Neural-network predictions for materials that may not exist:

ML-r2SCAN+rVV10 predicts that CsNa6HCl10 in #2 has a m_e* of 5.5 m₀.
ML-HSE06 with spin–orbit coupling predicts that the interface of Si1−xGex (x = 0.78125) with Si1−xSnx (x = 0.0625), pseudomorphic on Si0.375Ge0.625(001) (remark: this method failed a lab check) has a conduction band step from Si0.21875Ge0.78125 to Si0.9375Sn0.0625 of -0.55 eV.
ML-DFT (r2SCAN) gives CaSc2HfTe6 in P-31m (remark: without LO-TO splitting) a top zone-centre optical mode of 246 1/cm.
ML-r2SCAN+rVV10 predicts that Cm AlGa3N4(010) [wurtzite (11-20)] on P63/mmc PtSb(10-11), fit 3 (remark: this method failed a lab check) has a separation work of 1.75 J m⁻².
ML-DFT (r2SCAN) predicts that the Ca–Co antisite pair in CaCo2As2 in #164 (charge: 0) has a total energy change on exchanging the positions of two nearby atoms of 3.39 eV.
ML-r2SCAN+rVV10 with HSE06 band edges predicts that a nickel monovacancy (V_Ni) in C10H20N6NiO8S2 in #2 (remark: further charges may be stable) has a trap level E_t − E_v (+1/0) of 0.55 eV.
ML-r2SCAN with HSE06's shift predicts that a-TiO2–ZrO2 (63 mol% TiO2, 37 mol% ZrO2) (remark: a learned potential made the glass; this method failed a lab check) has an estimated E_g (Tauc) of 4.14 eV.
ML-r2SCAN+rVV10 predicts that As2HgF12 in #2 has an estimated band-gap energy of 3.71 eV.